- Sr4Bi2O (I4mm), lanthanum substitutional on strontium: an ML model of the study of a defect (r2SCAN+rVV10, against HSE06's band edges) (remark: further charges may be stable) formation energy of the defect with the Fermi level at mid-gap, under growth conditions that favour it -0.3 eV
- ZrS2 (C2/c), interstitial H, in the growth that favours it most: ML-r2SCAN+rVV10 with HSE06 band edges (remark: further charges may be stable) formation energy with the Fermi level at midgap 0.6 eV
- Ca3In2Te4 (P-3m1), Sb on Te's site, in the growth that favours it most: ML-r2SCAN+rVV10 with HSE06 band edges (remark: further charges may be stable) formation energy with the Fermi level at midgap 0.1 eV
- TiS3 (P21/m), interstitial Zn: an ML model of the study of a defect (r2SCAN+rVV10, against HSE06's band edges) (remark: further charges may be stable) formation energy of the defect with the Fermi level at mid-gap, under growth conditions that favour it 1.9 eV
- barium tetragermanate-type BaSi4O9 (P321), hydrogen at an interstitial site, defect formation energy minimized over growth conditions: ML-r2SCAN with HSE06 band edges (remark: further charges may be stable) formation energy with the Fermi level at midgap 1.4 eV
- LuNbO4 (P2/c), oxygen self-interstitial, defect formation energy minimized over growth conditions: ML-r2SCAN with HSE06 band edges (remark: further charges may be stable) formation energy with the Fermi level at midgap 2.5 eV
- Cu2ZnSiS4 (Pc), interstitial Mg: an ML model of the study of a defect (r2SCAN, against HSE06's band edges) (remark: further charges may be stable) formation energy of the defect with the Fermi level at mid-gap, under growth conditions that favour it 3.8 eV
- YScO3 (Ibca), zirconium substitutional on scandium, defect formation energy minimized over growth conditions: ML-r2SCAN with HSE06 band edges (remark: further charges may be stable) formation energy with the Fermi level at midgap -1.6 eV
- SnS2 (P63mc), Ga on Sn's site, in the growth that favours it most: ML-r2SCAN+rVV10 with HSE06 band edges (remark: further charges may be stable) formation energy with the Fermi level at midgap 1.1 eV
- RhPS3 (Pnma), rhodium on the phosphorus site, defect formation energy minimized over growth conditions: ML-r2SCAN with HSE06 band edges (remark: further charges may be stable) formation energy with the Fermi level at midgap 1.5 eV
- hexagonal YInO3 (P63cm), fluorine substitutional on oxygen, defect formation energy minimized over growth conditions: ML-r2SCAN with HSE06 band edges (remark: further charges may be stable) formation energy with the Fermi level at midgap -0.9 eV
- HfMo2O8 (C2/c), aluminum substitutional on hafnium, defect formation energy minimized over growth conditions: ML-r2SCAN with HSE06 band edges (remark: further charges may be stable) formation energy with the Fermi level at midgap 2.2 eV